Estimates from a network trained on simulations (not first-principles results).

[ML-r²SCAN+rVV10] melt-quenched amorphous 65HfO2–23SiO2–12ZrO2 (mol%) (remark: a learned potential made the glass): formation energy = -3.53 eV/atom
[ML-r²SCAN+rVV10] Li3Sb(111) [Fm-3m]/BN(0001) [P6_3/mmc] interface (remark: this method failed a lab check): work of separation per unit area = 0.33 J m-2
[ML-DFT (r2SCAN)] melt-quenched amorphous 35.1Al2O3–51.4SiO2–13.5TiO2 (mol%) (remark: a learned potential made the glass): formation energy = -3.04 eV/atom
[ML-hybrid DFT (HSE06)] Hf2GeN4 (Pnma, orthorhombic): predicted Eg = 2.80 eV
[ML-DFT (r2SCAN)] Ti6P5Ga2 (P-3m1), (0001) surface: vacuum work function = 4.58 eV
[an ML model of a learned potential] melt-quenched amorphous 74Ga2O3–26La2O3 (mol%): specific mass = 4.85 g/cc
[ML-DFT (r2SCAN)] SnHgCuLaTe4 (123) (I-4, tetragonal): γ_surf = 0.26 J m-2
[ML-r²SCAN with HSE06 band edges] AgHoSe2 (P2_12_12_1, orthorhombic), point defect V_Ho, in the growth that favours it most (remark: further charges may be stable): formation energy with the Fermi level at midgap = 0.09 eV
[ML-r²SCAN+rVV10] melt-quenched amorphous Hf55S45 (remark: a learned potential made the glass): gravimetric density = 10.61 g/cc
[ML-DFT (r2SCAN)] RhSi–4H-SiC(0001) interface: interface energy = 1.74 J m-2
[ML-DFT (r2SCAN)] Sn4Au3PdLa2 (112) (P-4m2, tetragonal): γ_surf = 0.78 J m-2
[ML-r²SCAN+rVV10 with HSE06 band edges] ML HfS2 supported on Cu(111) (remark: this method failed a lab check): electron injection barrier = 0.25 eV
[ML-DFT (r2SCAN)] LiB4 (P-43n), (110) surface: γ_surf = 1.95 J m-2
[ML-r²SCAN+U] CaFe2Ni4N12F2 (P-1): predicted Eg = 0.36 eV
[ML-DFT (r2SCAN)] LaSn2 (P42/mmc): formation energy = -0.71 eV/atom
[ML-r²SCAN with HSE06 band edges] Zr2Pd–6H-SiC(0001) interface (remark: this method failed a lab check): electron injection barrier = 0.87 eV